# Machine-learning estimates for real and hypothetical materials (not simulated directly)

Formula  Space group  Case  Functional  Remark  Result
Y17Sn3Ge5S7  Cm  (001) surface plane  ML-r²SCAN  -  C adsorption energy (r2SCAN) 2.83 eV
GaAs0.6875Sb0.3125/In0.5Al0.5As0.625P0.375 on InP(001)  -  -  ML-HSE06+SOC  this method failed a lab check  conduction-band offset (In0.5Al0.5As0.625P0.375 minus GaAs0.6875Sb0.3125) 0.36 eV
Y2PtB5  Cmcm  (101) surface plane  ML-r²SCAN  -  work function Φ 3.65 eV
Ni4Ta2O9  Pbcn  -  ML-r²SCAN+U  -  mh* 6.8 m_e
glassy Si24.7Ta9.4Y2.2O38.9N24.9  -  -  an ML model of a learned potential  -  ρ 4.36 g/cm^3
glassy Hf30Y4.1Si3O44.7N18.3  -  -  ML-r²SCAN with HSE06's shift  a learned potential made the glass; this method failed a lab check  estimated E_Tauc 3.78 eV
Gd3GaO6  Cmc21  at 300 K  ML-r²SCAN  -  monoisotopic lattice thermal conductivity 5.2 W/m-K
ScClO2  P2/c  -  ML-r²SCAN+U  -  me* 0.92 m_e
LuSc3O6  Ia-3  interstitial Lu, in the growth that favours it most  ML-r²SCAN with HSE06 band edges  further charges may be stable  defect formation energy E^f for a mid-gap Fermi level -0.10 eV
NaSn2Al3Br2  Cmcm  -  ML-r²SCAN  -  high-frequency dielectric constant ε∞ (r2SCAN) 8.2
HfGeSe3  Pnma  -  ML-r²SCAN+D4  -  formation energy per atom -1.02 eV/atom
Sc22Al3N27  Cm  Dy at the Al position (Dy_Al)  ML-r²SCAN with HSE06 band edges  further charges may be stable; 4f levels left out  (+/0) defect level above the top of the valence band 0.15 eV
Cu2Sb6PdPt7  P2  (111) surface plane  ML-r²SCAN+rVV10  -  work function Φ 4.78 eV
Cu(N2)(AsF6)  Pna21  -  ML-r²SCAN and r²SCAN+rVV10  -  static dielectric constant 4.08
MgGa2SiN4  I-42m  Al at the Mg position (Al_Mg)  ML-r²SCAN with HSE06 band edges  further charges may be stable  (+/0) defect level above the top of the valence band 4.17 eV
Ba2AuTaO6  Fm-3m  neutral vacant Ba site (Va_Ba), barium-rich environment  ML-r²SCAN  -  formation energy E_f 8.72 eV